Approximate values from a learned model for real and hypothetical materials (not calculations).

With ML-DFT-r2SCAN, we obtain for Sr4TiIn2Te3S4 in Cc a static k value of 19.0.
With ML-r2SCAN and r2SCAN+rVV10, we obtain for LiGdCl₄ in I4₁/a a static k value of 9.0.